Surrogate-model predictions

Crystal  Functional  Remark  Result
ZnSiAs₂ (110) with a ThNi₂ (101̄0) overlayer  ML-estimated r2SCAN+rVV10  this method failed a lab check: work of separation  work of separation (WoS) 3.29 J/m^2
BaF₂ (110) with a V₂B₃ (010) overlayer  ML-estimated r2SCAN+rVV10  this method failed a lab check: work of separation  work of separation (WoS) 0.91 J/m^2
KI (110) with a Mo₂N (001) overlayer  ML-estimated r2SCAN+rVV10  this method failed a lab check: work of separation  work of separation (WoS) 0.46 J/m^2
MgPdF₆ (0001) with a CoSi₂ (111) overlayer  ML-estimated r2SCAN+rVV10  this method failed a lab check: work of separation  work of separation (WoS) 3.69 J/m^2
Fd-3m ZrMo2(100) on I4/mcm Cr5B3(001)  ML-estimated r2SCAN+rVV10  -  work of separation (WoS) 5.35 J/m^2
I4/mcm W2B(101) on F-43m GaAs(100)  ML-estimated r2SCAN+rVV10  this method failed a lab check: work of separation  work of separation (WoS) 2.66 J/m^2
InSe (0001) (P6̄m2) with a Pt₃Te₄ (0001) overlayer  ML-estimated r2SCAN+rVV10  this method failed a lab check: work of separation  work of separation (WoS) 0.35 J/m^2
TeO₂ (100) with an YGe₃ (010) overlayer  ML-estimated r2SCAN+rVV10  this method failed a lab check: work of separation  work of separation (WoS) 3.52 J/m^2
Ta₂Ni (110) with an Y₄C₅ (010) overlayer  ML-estimated r2SCAN+rVV10  -  work of separation (WoS) 4.19 J/m^2
Os (0001) deposited on LiNbO₃ (112̄0)  ML-estimated r2SCAN+rVV10  this method failed a lab check: a work of adhesion's change between two substrates  interfacial cleavage energy 1.49 J/m^2
TlBr (110) with a Hf₂Ge (211) overlayer  ML-estimated r2SCAN+rVV10  this method failed a lab check: work of separation  work of separation (WoS) 1.05 J/m^2
P63/m Ti3Se4(10-10) on P-31m CaSb2O6(10-11)  ML-estimated r2SCAN+rVV10  this method failed a lab check: work of separation  work of separation (WoS) 2.25 J/m^2
TiSi (001) with a Pa (101) overlayer  ML-estimated r2SCAN+rVV10  -  work of separation (WoS) 3.58 J/m^2
NiB (010) with a Sr (101̄1) overlayer  ML-estimated r2SCAN+rVV10  -  work of separation (WoS) 1.93 J/m^2
ZrN (100) with a PdGe (111) overlayer  ML-estimated r2SCAN+rVV10  -  work of separation (WoS) 2.05 J/m^2
BeSe (110) with a ScTaO₄ (010) overlayer  ML-estimated r2SCAN+rVV10  -  work of separation (WoS) 0.9 J/m^2
Ag₂F (101̄0) with a FeNi (100) overlayer  ML-estimated r2SCAN+rVV10  -  work of separation (WoS) 2.87 J/m^2
CdF₂ (111) with a SrSn (001) overlayer  ML-estimated r2SCAN+rVV10  this method failed a lab check: work of separation  work of separation (WoS) 1.31 J/m^2
BiInO₃ (100) with a ThOS (001) overlayer  ML-estimated r2SCAN+rVV10  -  work of separation (WoS) 0.93 J/m^2
TiSi₂ (010) (Cmcm) with an YCo₅ (0001) overlayer  ML-estimated r2SCAN+rVV10  -  work of separation (WoS) 4.53 J/m^2
Xe (100) with a Zr (101̄0) overlayer  ML-estimated r2SCAN+rVV10  this method failed a lab check: work of separation  work of separation (WoS) 0.27 J/m^2
Fdd2 Y3Ge5(010) on R-3m As(0001)  ML-estimated r2SCAN+rVV10  -  work of separation (WoS) 0.73 J/m^2
hexagonal YSi₂ (101̄1) with a Nb₃Ge (100) overlayer  ML-estimated r2SCAN+rVV10  -  work of separation (WoS) 3.03 J/m^2
I4/mmm In(001) on Pnnm FeSe2(001)  ML-estimated r2SCAN+rVV10  this method failed a lab check: work of separation  work of separation (WoS) 1.28 J/m^2